Machine-learning estimates for known or invented materials.

Crystal & Space group & Method & Static k value \\
\hline
zinc gallium sulfide (ZnGa$_2$S$_4$) & P$\bar{1}$, triclinic & ML-r2SCAN & 8.7 \\